# Output of a DFT surrogate for materials that may not exist (not first-principles results)

Within ML-r²SCAN+rVV10, the arsenic–bismuth anti-site defect pair in As$_{2}$BiS$_{4}$ (space group P1, no. 1) (charge: 0) is found to have an E$_{f}$ (close antisite pair) of 0.13 eV.

Within ML-r2SCAN, the niobium–barium anti-site defect pair in BaNbO$_{6}$Rh (space group C2, no. 5) (charge: 0) is found to have an E$_{f}$ (close antisite pair) of 4.45 eV.

The gallium–hafnium anti-site defect pair in C$_{5}$Ga$_{4}$Hf$_{2}$ (space group R$\bar{3}$m, no. 166) (charge: 0) was studied in ML-r2SCAN, where its E$_{f}$ (close antisite pair) equals 3.02 eV.

Within ML-r²SCAN+rVV10, the cadmium–mercury anti-site defect pair in Cd$_{3}$HgTe$_{4}$ (space group P$\bar{4}$m2, no. 115) (charge: 0) is found to have an E$_{f}$ (close antisite pair) of -0.02 eV.

Within ML-r2SCAN, the silicon–zirconium anti-site defect pair in SeSiZr$_{2}$ (space group Cmcm, no. 63) (charge: 0) is found to have an E$_{f}$ (close antisite pair) of 5.62 eV.

Within ML-r2SCAN, Sn and Ir on each other's sites in YIr3Sn2 (space group R3m) (charge: 0) is found to have an E$_{f}$ (close antisite pair) of 1.83 eV.

The platinum–praseodymium anti-site defect pair in PrPtSi (space group I4$_{1}$md, no. 109) (charge: 0) was studied in ML-r2SCAN, where its E$_{f}$ (close antisite pair) equals 4.99 eV.

Mn and Ce on each other's sites in CeMn2 (space group Fd-3m) (charge: 0) was studied in ML-r2SCAN, where its E$_{f}$ (close antisite pair) equals 1.57 eV.

The silicon–platinum anti-site defect pair in Pt$_{3}$Si$_{2}$Tm (space group C2/m, no. 12) (charge: 0) was studied in ML-r2SCAN, where its E$_{f}$ (close antisite pair) equals 2.03 eV.

Within ML-r2SCAN, the hafnium–zirconium anti-site defect pair in HfO$_{4}$Zr (space group P$\bar{4}$m2, no. 115) (charge: 0) is found to have an E$_{f}$ (close antisite pair) of -0.03 eV.

Within ML-r²SCAN+U, Bi and Ti on each other's sites in BiTiCrO5 (space group P-1) (charge: 0) is found to have an E$_{f}$ (close antisite pair) of 2.22 eV.

Within ML-r2SCAN, the gallium–yttrium anti-site defect pair in GaN$_{2}$Y (space group Pmc2$_{1}$, no. 26) (charge: 0) is found to have an E$_{f}$ (close antisite pair) of 1.02 eV.

The carbon–zinc anti-site defect pair in CN$_{2}$Zn$_{5}$ (space group P1, no. 1) (charge: 0) was studied in ML-r2SCAN, where its E$_{f}$ (close antisite pair) equals 2.82 eV.

The iridium–thorium anti-site defect pair in Ir$_{8}$O$_{3}$S$_{3}$Se$_{9}$Th$_{9}$ (space group Cmm2, no. 35) (charge: 0) was studied in ML-r2SCAN, where its E$_{f}$ (close antisite pair) equals 5.09 eV.

The oxygen–selenium anti-site defect pair in O$_{9}$Sb$_{8}$Se$_{3}$ (space group P$\bar{1}$, no. 2) (charge: 0) was studied in ML-r²SCAN+rVV10, where its E$_{f}$ (close antisite pair) equals 0.88 eV.

Within ML-r2SCAN, Pt and Si on each other's sites in La2Pd3PtSi4 (space group P-4m2) (charge: 0) is found to have an E$_{f}$ (close antisite pair) of 0.41 eV.

Within ML-r2SCAN, the silicon–germanium anti-site defect pair in GeHf$_{2}$O$_{8}$Si (space group C2/m, no. 12) (charge: 0) is found to have an E$_{f}$ (close antisite pair) of 0.29 eV.

Within ML-r2SCAN, the platinum–germanium anti-site defect pair in GePtSr (space group P2$_{1}$3, no. 198) (charge: 0) is found to have an E$_{f}$ (close antisite pair) of 2.08 eV.

Within ML-r²SCAN+rVV10, the arsenic–gallium anti-site defect pair in As$_{10}$GaHg$_{6}$P$_{3}$ (space group F$\bar{4}$3m, no. 216) (charge: 0) is found to have an E$_{f}$ (close antisite pair) of 1.09 eV.

The lanthanum–barium anti-site defect pair in BaLa$_{6}$Se$_{6}$Sr$_{2}$Te$_{3}$ (space group C2/m, no. 12) (charge: 0) was studied in ML-r²SCAN+rVV10, where its E$_{f}$ (close antisite pair) equals -0.13 eV.

Zn and Ho on each other's sites in HoZn2 (space group Imma) (charge: 0) was studied in ML-r2SCAN, where its E$_{f}$ (close antisite pair) equals 2.68 eV.

The molybdenum–silver anti-site defect pair in AgCaMo$_{2}$O$_{8}$ (space group C2, no. 5) (charge: 0) was studied in ML-r²SCAN+U, where its E$_{f}$ (close antisite pair) equals 2.72 eV.

The nitrogen–strontium anti-site defect pair in N$_{3}$Sr$_{2}$V (space group Cmcm, no. 63) (charge: 0) was studied in ML-r2SCAN, where its E$_{f}$ (close antisite pair) equals 7.50 eV.

Within ML-r2SCAN, the strontium–copper anti-site defect pair in CuO$_{12}$Pt$_{2}$Sr$_{7}$ (space group C2, no. 5) (charge: 0) is found to have an E$_{f}$ (close antisite pair) of 1.41 eV.

Within ML-r2SCAN, the bismuth–copper anti-site defect pair in Bi$_{2}$CuO$_{4}$ (space group P4/ncc, no. 130) (charge: 0) is found to have an E$_{f}$ (close antisite pair) of 2.58 eV.

Within ML-r2SCAN, the indium–palladium anti-site defect pair in Ba$_{3}$In$_{9}$Pd$_{2}$ (space group Immm, no. 71) (charge: 0) is found to have an E$_{f}$ (close antisite pair) of 0.49 eV.

Within ML-r2SCAN, Ag and Ge on each other's sites in PrAgGe (space group P63mc) (charge: 0) is found to have an E$_{f}$ (close antisite pair) of 1.29 eV.

Within ML-r²SCAN+rVV10, Pd and P on each other's sites in BaP32Pd3 (space group P1) (charge: 0) is found to have an E$_{f}$ (close antisite pair) of 1.88 eV.

The tin–barium anti-site defect pair in Ba$_{2}$Bi$_{2}$Sn (space group Cmc2$_{1}$, no. 36) (charge: 0) was studied in ML-r²SCAN+rVV10, where its E$_{f}$ (close antisite pair) equals 2.06 eV.

Within ML-r2SCAN, Ir and Ca on each other's sites in Ca2IrO4 (space group Pbam) (charge: 0) is found to have an E$_{f}$ (close antisite pair) of 2.62 eV.

Within ML-r2SCAN, Cs and B on each other's sites in Cs3In4B4N4 (space group P-6m2) (charge: 0) is found to have an E$_{f}$ (close antisite pair) of 5.05 eV.

The palladium–copper anti-site defect pair in AlCu$_{3}$GePd (space group I4/mmm, no. 139) (charge: 0) was studied in ML-r2SCAN, where its E$_{f}$ (close antisite pair) equals 0.20 eV.